Estimates, from a fitted model

For each compound: ML-estimated work function Φ [eV]; ML-estimated thermal conductivity [W/(m K)]; ML-estimated bulk modulus [GPa]; ML-estimated formation enthalpy [eV per atom]; ML-estimated melting temperature [K]
CSr₂: 2.20 3.3 32.3 -0.01 1371
Bi₃TeS₂: 4.98 0.56 43.2 -0.27 897
Sn₃Te₄: 4.98 6.7 33.9 -0.25 798
Na2Tl2TeI8: 4.89 0.27 12.8 -0.68 601
Sn₂W (P6₃/mmc, #194): 4.58 13 123 0.10 1516
La2Br3: 3.37 1.1 26.6 -1.9 1226
YN₆: 4.79 4.6 50 -0.04 857
Tl0.4Hg0.6: 3.86 17 31.3 -0.04 392
Cs2Sn3S4: 3.52 0.8 16.8 -0.8 947
AlS: 5.64 12 31.9 -1.2 1374
SbTeBr: 5.12 1.0 22.9 -0.33 675
Ce₀.₃₁Ca₀.₆₉Ga₆: 4.03 16 66 -0.29 838
ErTeBr₅N₂O₂: 5.24 0.8 13.0 -1.0 540
Eu2Si2Ag4Se9S: 5.25 0.50 45.1 -0.8 1078
Cu₀.₃Ag₀.₇: 4.37 330 114 0.04 1160
ZrS0.74Se1.26: 5.28 5.9 36.9 -1.6 1552
ScPbSeF: 4.04 6.4 58 -2.1 1253
RbNb2BaSe10: 4.59 0.60 20.6 -0.9 1044
La₀.₈Pd₀.₂B₆: 3.12 68 177 -0.47 2772
Gd₀.₉Sr₀.₁Al₆: 3.92 21 75 -0.26 1320
Fe₅S₆: 5.08 4.5 52 -0.55 1278
Li₉.₈₅₂Ni₆.₅₆₈Si₄: 3.36 22 66 -0.37 1082
TbTeCl: 4.63 1.4 47.0 -2.0 1468
Gd₀.₉₅Ce₀.₀₅: 3.08 6.3 37.1 -0.07 1455